Estimates for ideal, clean interfaces

Formula & Theory & Remark & Work of separation [J m-2] \\
\hline
CuAl2(110) on As2Se3(010) & ML-r²SCAN+rVV10 & this method failed a lab check: work of separation & 0.94 \\
MgPdF6(01-12) on GdGaO3(110) & ML-r²SCAN+rVV10 & - & 2.35 \\